Values estimated by a neural network for known or invented materials:

| Crystal | Symmetry | Method | Result |
|---|---|---|---|
| Co3FeS4 | P-43m | ML-r2SCAN, quasi-harmonic to first order | average linear CTE at room temperature (r2SCAN) 9.0 ppm/K |
| ThCo4Ga | P-6m2 | ML-DFT (r2SCAN) | αV/3 at room temperature 12.4 ppm/K |
| BeGaAlPdN4 | I-4 | ML-r2SCAN, quasi-harmonic to first order | average linear CTE at room temperature (r2SCAN) 4.8 ppm/K |
| YFeC | P4_2/mmc | ML-DFT (r2SCAN) | αV/3 at room temperature 5.7 ppm/K |
| CoBi3 | Fm-3m | ML-DFT (r2SCAN) | αV/3 at room temperature 17.4 ppm/K |
| La2C2S | C2/c | ML-DFT (r2SCAN) | αV/3 at room temperature 9.6 ppm/K |
| BaSr3Ta8O24 | P2_1/c | ML-DFT (r2SCAN) | αV/3 at room temperature 7.0 ppm/K |
| GdNiGe2 | Cmcm | ML-DFT (r2SCAN) | αV/3 at room temperature 11.6 ppm/K |
| BaCa4Ti4O13 | C2/m | ML-r2SCAN, quasi-harmonic to first order | average linear CTE at room temperature (r2SCAN) 11.8 ppm/K |
| Ga7InP8 | F-43m | ML-DFT (r2SCAN) | αV/3 at room temperature 5.4 ppm/K |
| HfTaC2 | R-3m | ML-DFT (r2SCAN) | αV/3 at room temperature 5.7 ppm/K |
| RbNa2Tc3O12 | P-1 | ML-DFT (r2SCAN) | αV/3 at room temperature 25.7 ppm/K |